Values estimated by a neural network.

| compound | symmetry | theory | minimum plasma energy ħω_p [eV] |
|---|---|---|---|
| MnSeZn4 | #13 | ML-DFT-r2SCAN | 1.6 |